Rough figures, taken from calculations and perturbed at random.

Applied to the crystalline Ta3ScN4–a-Al2O3 interface, interfacial oxygen 7 nm⁻² (remark: a learned potential made the glass; doubtful), approximate r2SCAN with HSE06 band edges gives the p-SBH as 3.06 eV.
Estimated ideal work of separation with unrelaxed surfaces for crystalline Ta3Zr on amorphous HfO2 with 7 O/nm² between them (remark: a learned potential made the glass) (approximate DFT-r2SCAN): 2.8 J/m^2.
For a Sc dopant on a Hf site paired with a F dopant on an O site in ordered Hf0.5Zr0.5O2 (Pc, #7, ordered alloy) (remark: the host may rearrange around Sc_Hf(+1)), we find the approximate DFT-HSE06 Eb for Fermi level at the host's own trapped hole's level (positive = bound) to be about 0.20 eV.
For a HfS2/BiTeCl heterobilayer, the CBO (HfS2 relative to BiTeCl) at the approximate r2SCAN+rVV10 with HSE06 band edges level of theory is about 0.42 eV.
If approximate DFT-r2SCAN is used for a N monovacancy paired with a B dopant on an Al site in aluminium nitride (remark: B_Al–v_N can rearrange into a lower defect), the resulting metastable charge-state transition level (−/2−) referenced to the VBM is 4.8 eV.
Density functional theory with approximate DFT-HSE06 puts the Eb for neutral defects (positive = bound) for a Ga interstitial paired with a Mg dopant on a Ga site in monoclinic gallium sesquioxide at about 3.32 eV.
For reference, the approximate DFT-HSE06 ΔE for solute transfer (bulk GaN → bulk In0.25Ga0.75N) for Mg substituting for Ga or In at the In0.25Ga0.75N/GaN(0001) interface (sheet concentration of 2.85×10¹⁴ atoms/cm²) is about 0.00 eV.
The approximate DFT-HSE06 value of the Eb for neutral defects (positive = bound) for a F dopant on an O site paired with a F dopant on an O site in rhombohedral perovskite lanthanum aluminium oxide is about 0.2 eV.
The approximate DFT-r2SCAN functional places the metastable charge-state transition level (0/−) referenced to the VBM for a P dopant on a Si site paired with a P dopant on a Si site in zircon-type ZrSiO4 at 5.6 eV.
For B migration by the interstitial mechanism in ZrO2 (P42/nmc, tetragonal, charge +3) (remark: With this defect the whole of the smaller supercell can distort from the tetragonal structure, and fall in r2SCAN by 0.2 eV), we find the approximate DFT-r2SCAN upper limit of the migration energy for three-dimensional diffusion to be about 1.9 eV.
The approximate DFT-HSE06 value of the segregation energy from bulk Si for Na_i at the Ge/Si(110) heterointerface (sheet concentration of 1.59×10¹⁴ atoms/cm²) is about -0.3 eV.
